Approximate values from a learned model for real and hypothetical materials

monoclinic InUI₆ [C2/m] was studied in ML-r2SCAN+rVV10, where its predicted VBM–CBM gap equals 0.47 eV.

the MgS₀.₂₅Se₀.₆₈₇₅Te₀.₀₆₂₅/Ga₀.₁₈₇₅In₀.₈₁₂₅P heterojunction, (110) orientation, at the in-plane lattice constant of InP was studied in ML-HSE06 with spin–orbit coupling (remark: this method failed a lab check), where its conduction band offset of In₀.₈₁₂₅Ga₀.₁₈₇₅P with respect to MgS₀.₂₅Se₀.₆₈₇₅Te₀.₀₆₂₅ equals -0.77 eV.

The (001) face of tetragonal RaTiO₃ [P4mm] was studied in ML-r2SCAN meta-GGA, where its energy of adsorption of CO (r²SCAN meta-GGA) equals -0.60 eV.

the interface between TlTi and amorphous HfSiO₄ was studied in ML-r2SCAN meta-GGA (remark: a learned potential made the glass; this method failed a lab check), where its effective work function equals 4.06 eV.

Within ML-HSE06 hybrid DFT, orthorhombic MgSnTeSF₈ [Pmc2₁] is found to have a predicted VBM–CBM gap of 4.78 eV.

P/S site exchange in monoclinic Li₂P₂S₆ [C2/m] (charge: 0) was studied in ML-r2SCAN+rVV10, where its site-exchange energy for two neighboring atoms equals 3.55 eV.

monoclinic Fr₂Rb₃ReO₆ [C2/m] was studied in ML-r2SCAN meta-GGA, where its E_f equals -1.73 eV/atom.

A vacant O site (Va_O) in triclinic Mg₄Al₃Ga₅O₁₆ [P1] was studied in ML-r2SCAN with HSE06 band edges (remark: further charges may be stable), where its trap level E_t − E_v (0/+1) equals 3.27 eV.

Within ML-r2SCAN meta-GGA, the (001) face of tetragonal Pd₅AuAs [P4/mmm] is found to have a surface energy σ of 1.28 J m⁻².

Within ML-r2SCAN with HSE06 band edges, an As substitutional on Ge (As_Ge) in monoclinic Be₂Ge₂SbP₃ [C2] (remark: further charges may be stable) is found to have a trap level E_t − E_v (0/+1) of 0.94 eV.

Within ML-r2SCAN+U, the (010) surface of Ni2Sc2O5 [Cmc21] is found to have an E_vac − E_VBM of 6.03 eV.

an Au(111)/YTaO₄(010) (M′-fergusonite type) stack was studied in ML-r2SCAN+rVV10 with HSE06 band edges, where its electron injection barrier equals 1.93 eV.